Machine-learning estimates, not calculations

formula  theory  remark  W_sep [J/m2]
cubic LaCd(110) on a WC-type ZrTe(11-20) substrate  ML-predicted r2SCAN+rVV10  -  1.57
Fd-3m LaPt2(110) on Pnma LaRhO3(001)  ML-predicted r2SCAN+rVV10  this method failed a lab check: work of separation  2.92
cubic Co2MnSi(111) on an orthorhombic Mo2C(111) substrate  ML-predicted r2SCAN+rVV10  -  4.4
monoclinic Ni3Sn4(100) on a face-centered cubic Au(100) substrate  ML-predicted r2SCAN+rVV10  -  2.5
NiAl(110) on top of orthorhombic perovskite-type YAlO3(001)  ML-predicted r2SCAN+rVV10  this method failed a lab check: a work of adhesion's change between two substrates  1.71
B2 LiTl(111) on a rhombohedral SrSn2As2(0001) substrate  ML-predicted r2SCAN+rVV10  -  0.64
L12 TmIn3(110) on a tetragonal CuGaS2(110) substrate  ML-predicted r2SCAN+rVV10  this method failed a lab check: work of separation  1.26
face-centered cubic Au(111) on an orthorhombic P2O5(100) substrate  ML-predicted r2SCAN+rVV10  this method failed a lab check: work of separation  0.2
P63/mmc V2GaC(0001) on P63/mmc Sr(10-11)  ML-predicted r2SCAN+rVV10  -  2.03
tetragonal WSi2(001) on a bct In(110) substrate  ML-predicted r2SCAN+rVV10  -  1.64
orthorhombic FeB(210) on a cubic Cu3TaSe4(100) substrate  ML-predicted r2SCAN+rVV10  this method failed a lab check: work of separation  1.02
rhombohedral Pt2Te3(0001) on a cubic YPd3(110) substrate  ML-predicted r2SCAN+rVV10  -  1.73